## Ir(111) on AlF3(10−10) (rhombohedral trifluoride structure)
ML-r²SCAN+rVV10 with HSE06 band edges results
Schottky barrier to the conduction band: 3.1 eV

## Pb(001) on CeO2(110) (fluorite structure)
ML-r²SCAN+rVV10 with HSE06 band edges results
Schottky barrier to the conduction band: 0.9 eV

## Re(0001)/HfO2(210) (polar orthorhombic hafnia structure) interface
ML-r²SCAN+rVV10 with HSE06 band edges results
Schottky barrier to the conduction band: 2.5 eV

## Os(0001)/SrF2(110) (fluorite type) interface
ML-r²SCAN+rVV10 with HSE06 band edges results
Schottky barrier to the conduction band: 4.2 eV

## Mo(110) on Bi2O3(−101) (bismite structure)
ML-r²SCAN+rVV10 with HSE06 band edges results
Schottky barrier to the conduction band: 1.2 eV

## Ru(0001)/YVO4(100) (zircon type) interface
ML-r²SCAN+rVV10 with HSE06 band edges results
Schottky barrier to the conduction band: 0.5 eV

## Y(0001)/Mg-terminated KMgF3(001) (cubic perovskite type) interface
ML-r²SCAN+rVV10 with HSE06 band edges results
Schottky barrier to the conduction band: 2.5 eV

## Ag(111)/Li2CO3(001) (zabuyelite type) interface
ML-r²SCAN+rVV10 with HSE06 band edges results
Schottky barrier to the conduction band: 3.9 eV